Estimates, from a fitted model

For each compound: ML-estimated refractive index; ML-estimated Debye temperature θ_D [K]
Cs3CuCl5 is 1.64 130
K4ZnCl6 is 1.55 210
K2Sr2S3O12 (No. 19) is 1.56 340
YbNd3O6 is 1.97 370
Rb2PtBr6 is 2.06 120
Sc3Fe5O12 is 2.29 610
Te1.1S1.9Sb2 is 4.44 190
Ga2H6Te2SeO13 is 1.77 340
Sn2H6 is 2.01 200
KLiLaTaO5 is 1.92 370
Na2ZnF4 is 1.37 380
Na2Sr2S3O12 (No. 198) is 1.56 380
HgH6Br2N2 is 1.82 190
SrBr2O6 is 1.69 260
Ta2SnH8N2F16 is 1.47 250
RbGdAs4O12 is 1.71 330
AsH5 is 1.63 210
Mn0.33Ru0.67O2 (P42/mnm) is 1.32 560
FeSiS3 is 2.56 310
Al2.2Fe0.8BO6 (No. 148) is 1.91 810
Fe0.91Co0.09As2O4 is 1.98 300
Ga0.4152Al1.5618Fe0.028Si0.995O5 is 1.66 770
Cs2PtS2 is 2.31 170
K6Mg2Cr4SO16 is 1.76 370
Cd0.39Mg0.61Sb is 4.19 210
Ag2PtF6 is 1.75 160
CsHBr2 is 1.64 120
CaFe(GeO3)2 is 1.86 450
Eu2Ge0.1Si0.9O4 is 1.93 370
Li2Eu1.45Nb0.3Ta2.7O10 is 2.15 420
CaGe2(DyO4)2 is 1.83 410
SeF6 is 1.33 150